# Surrogate-model predictions for materials that may not exist (not calculations)

When Vac_Mg migration in Mg2TiO4 in No. 139 (ion charge: 2, path: the easiest) is calculated with ML-HSE06 on a learned potential's paths, the migration barrier is 0.8 eV.
We ran an ML model of the study of a defect (r²SCAN+rVV10, against HSE06's band edges) on a hydrogen interstitial (H_i) in As2Te3 in No. 166 (remark: further charges may be stable) and found that its defect's formation energy in mid-gap, under the growth that favours it is 1.5 eV.
We ran ML-r²SCAN+rVV10 on Ca2DyRuO6 in No. 12 and found that its mean electron effective mass is 1.0 m_e.
We ran ML-r2SCAN meta-GGA on Gd2Pd2O7 in I4/m and found that its hole mass is 2.8 m_e.
We ran ML-r²SCAN and r²SCAN+rVV10 on Zn3AsICl2 in No. 6 and found that its electronic permittivity is 4.7.
When CaPd4Sb3(102) surface in No. 123 is calculated with an ML model of the study of adsorption in HSE06+D4 (starting from r²SCAN's structures), the adsorption energy of O by HSE06+D4 is 0.3 eV.
We ran an ML model of a dielectric-dependent hybrid+SOC on the KTa0.5Nb0.5O3/Sr0.5Pb0.5TiO3 heterojunction on NdScO3(001) (remark: this method failed a lab check) and found that its electron barrier from the first layer into the second is 0.2 eV.
We ran ML-r2SCAN meta-GGA on TaVPdPt5 in P4/mmm and found that its predicted band gap is 0.0 eV.
We ran ML-r2SCAN meta-GGA on CrV7Si3BO16 in No. 160 (remark: without LO-TO splitting) and found that its highest zone-center phonon frequency is 972 cm-1.
We ran an ML model of the study of a defect (r²SCAN, against HSE06's band edges) on a tin-on-sulfur substitution (Sn_S) in CuSCN in No. 186 (remark: further charges may be stable) and found that its defect's formation energy in mid-gap, under the growth that favours it is 3.5 eV.
We ran an ML model of a dielectric-dependent hybrid+SOC on β-In0.5Ga1.5O3/β-Al0.75In0.5Ga0.75O3 on β-Ga2O3(−201) (remark: this method failed a lab check) and found that its hole barrier from the first layer into the second is 0.0 eV.
We ran ML-HSE06 hybrid DFT on CaZn2O3 in No. 156 and found that its formation energy is -2.0 eV/atom.